At the ML-r²SCAN level, triclinic La4Ge2Os5Rh5 (P1) shows an absorption cross section per particle volume (C_abs/V) for a small sphere immersed in water, 400 to 700 nm of 12 μm²/μm³.
According to ML-r²SCAN, rhombohedral W2FeY (R-3m) has an unscreened Drude plasma frequency ħω_p of 3.1 eV.
According to ML-r²SCAN, trigonal W2TiBa6 (P-31m) has a product of bulk resistivity and mean free path (ρ_0λ) along the optimal axis of 39 ×10⁻¹⁶ Ω m².
At the ML-r²SCAN shifted to the HSE06 gap level, orthorhombic GaBiCaO4 (Cmcm) shows an α at 589 nm (direct transitions only) of 0 per μm.
At the ML-r²SCAN+U level, the tetragonal PO2 (110) surface (P4/ncc) shows an energy of filled surface states above the top of the valence band of 0.43 eV.
At the ML-r²SCAN level, tetragonal SnGaPt2Sr (P4/nmm) shows a CIELAB lightness of 82.
At the ML-r²SCAN level, tetragonal IrMnSrP2 (P-4m2) shows a luminous transmittance of a 10 nm thick film of 36 %.
At the ML-r²SCAN+rVV10 level, SrCaRhGa (R3m) shows a product of bulk resistivity and mean free path (ρ_0λ) along the optimal axis of 17 ×10⁻¹⁶ Ω m².
At the ML-r²SCAN level, hexagonal Sn3MgTi5 (P6_3/mcm) shows an unscreened Drude plasma frequency ħω_p of 2.2 eV.
At the ML-r²SCAN level, Sr2YNbO6 (R-3) shows an estimated direct-gap volume deformation potential a_V of -2.6 eV.
According to ML-r²SCAN+rVV10, CuZn(110) on a N-terminated Ta2N(−12−11) substrate has a metal–substrate distance of 1.4 Å.
At the ML-r²SCAN level, tetragonal GdBa2O3F (I4mm) shows a vib. free energy (1000 K) of -370 meV per atom.
According to ML-r²SCAN+U, Mg3NiO4 (P4/m) has an E(VB) − E(VB−1) in the spin channel of the valence-band maximum of 0.01 eV.
According to ML-r²SCAN, orthorhombic potassium yttrium pentafluoride (Pnma) (temperature: 300 K) has a lattice thermal conductivity of 1.4 W/m·K.
According to ML-r²SCAN, rhombohedral NbIn8 (R3m) has a cohesive energy E_c of 2.8 eV/atom.
According to ML-r²SCAN, Ba7La2Zn7Te2As4O33 (C2/c) has a B/G of 2.3.
According to ML-r²SCAN shifted to the HSE06 gap, tetragonal PrSbO4 (I4_1/a) has a direct absorption onset at α = 10 μm⁻¹ of 5.1 eV.
According to ML-r²SCAN, cubic RuPdVSi (F-43m) has an ε_2 at 3 eV excluding the intraband (Drude) term of 23.
At the ML-r²SCAN level, hexagonal Au3Cu2Cs (P6/mmm) shows a reflectance at 450 nm of 46 %.
According to ML-r²SCAN, rhombohedral Sn6Ag8In6La3Ca3 (R-3) has a reflectance at 550 nm of 61 %.
At the ML-r²SCAN level, PdPtSb6 (P-4m2) shows an absorption cross section per particle volume (C_abs/V) for a small sphere immersed in water, 700 to 1350 nm of 4.1 μm²/μm³.
At the ML-r²SCAN+rVV10 level, Ba2ScAlS5 (Cmc21) shows a conduction-band density-of-states effective mass of 0.7 mₑ.
At the ML-r²SCAN level, orthorhombic AlCaSc (Pnma) shows a width of the largest phonon bandgap of 6 cm-1.
According to ML-r²SCAN, orthorhombic Ga2AuCo3 (Pmma) has a vib. free energy (50 K) of 30 meV per atom.
According to ML-r²SCAN+rVV10, Te2H12C11N8O2 (Pc) has an energy separation between the two highest valence bands of 0.00 eV.
At the ML-r²SCAN level, Hf2OAl2 (P4/mbm) shows an ε_2 at 0.75 eV excluding the intraband (Drude) term of 31.
At the ML-r²SCAN level, monoclinic Zr3Sr2O8 (C2/m) shows a Fröhlich polaron coupling constant for holes of 6.
According to ML-r²SCAN + SOC, rhombohedral Zr3Ag2OF12 (R-3m) has a r2SCAN band gap with spin-orbit coupling of 3.5 eV.
According to ML-r²SCAN, Rh3CrB2 (Fmm2) has a lowest plasma frequency ω_p of 1.9 eV.
According to ML-r²SCAN shifted to the HSE06 gap, rhombohedral Mo2SrK2O8 (R-3m) has a direct absorption onset at α = 10 μm⁻¹ of 6.1 eV.
According to ML-r²SCAN+rVV10, tetragonal AgInSe2(101) grown on orthorhombic SrBi2Ta2O9(100) has an interface dipole barrier of -0.2 eV.
At the ML-r²SCAN level, HfZrRu2Te2 (Pc) shows a maximum local magnetic moment of 0.4 μ_B.